Estimates for ideal, clean interfaces

cubic CaF2 (111)/trigonal CuScS2 (11-20) / ML-predicted r2SCAN+rVV10 / work of separation: 0.72 J/m2
rhombohedral RbHoSe2 (10-14)/rhombohedral RbErS2 (10-14) / ML-predicted r2SCAN+rVV10 / work of separation: 0.95 J/m2
hexagonal AlTi4N3 (0001)/cubic YbIn (111) / ML-predicted r2SCAN+rVV10 / work of separation: 2.98 J/m2
Cr (110) coating on Li2CO3 (001) (zabuyelite type) / ML-predicted r2SCAN+rVV10 (remark: this method failed a lab check: a work of adhesion's change between two substrates) / work of separation: 0.44 J/m2
orthorhombic Ru5Si3 (010)/tetragonal PbTiO3 (100) / ML-predicted r2SCAN+rVV10 (remark: this method failed a lab check: work of separation) / work of separation: 1.8 J/m2
Pm-3m FeRh(100) on Fm-3m Xe(110) / ML-predicted r2SCAN+rVV10 (remark: this method failed a lab check: work of separation) / work of separation: 0.27 J/m2
hexagonal Si3N4 (0001)/trigonal Er2O2Se (0001) / ML-predicted r2SCAN+rVV10 / work of separation: 3.31 J/m2
cubic YH2 (111)/tetragonal Hf5Te4 (110) / ML-predicted r2SCAN+rVV10 / work of separation: 1.11 J/m2
hexagonal Zn (0001)/monoclinic Ta2Se3 (10-1) / ML-predicted r2SCAN+rVV10 / work of separation: 0.58 J/m2
orthorhombic Sr3SiO (100)/tetragonal LiOH (001) / ML-predicted r2SCAN+rVV10 / work of separation: 0.62 J/m2
Pbcn V2C(010) on P213 PtAl(110) / ML-predicted r2SCAN+rVV10 / work of separation: 3.85 J/m2
CuZn (110) coating on C (111) (diamond structure) / ML-predicted r2SCAN+rVV10 (remark: this method failed its lab check) / work of separation: 1.35 J/m2
cubic TbZn (111)/SiC (110) (F-43m) / ML-predicted r2SCAN+rVV10 (remark: this method failed a lab check: work of separation) / work of separation: 3.17 J/m2
I4/mcm Mo2B(211) on R32 Ni3Se2(10-11) / ML-predicted r2SCAN+rVV10 / work of separation: 2.96 J/m2
P63/mmc Co(10-11) on I4/mmm NbPd3(001) / ML-predicted r2SCAN+rVV10 / work of separation: 4.73 J/m2
cubic NiMnSb (111)/orthorhombic W2C (101) / ML-predicted r2SCAN+rVV10 / work of separation: 4.16 J/m2